Estimated by a model fitted to DFT

At the estimated r2SCAN level, Si-site Cd with an adjacent Si vacancy carrying total charge -2 in 4H-SiC shows a rate-limiting migration barrier of 3.44 eV.
According to estimated HSE06, the W_Al substitutional defect paired with a single La atom replacing Al at nearest-neighbour distance in α-Al2O3 in R-3c (remark: shallow levels aren't counted) has a (-2/-3) level measured from the valence band maximum of 7.78 eV.